Surrogate-model predictions

According to estimated r2SCAN+rVV10, fcc Cu(111) grown on rhombohedral NiBr₂(0001) (remark: this method failed a lab check: work of separation) has an ideal work of separation of 0.4 J/m2.

At the estimated r2SCAN+rVV10 level, tetragonal Zr₅Te₄(110) grown on tetragonal FePt(001) shows an ideal work of separation of 2.1 J/m2.

At the estimated r2SCAN+rVV10 level, P6/mmm ZrB2(0001) on Fd-3m LaRh2(110) shows an ideal work of separation of 5 J/m2.

At the estimated r2SCAN+rVV10 level, cubic Na₂S(110) grown on cubic RuSi(110) shows an ideal work of separation of 1.2 J/m2.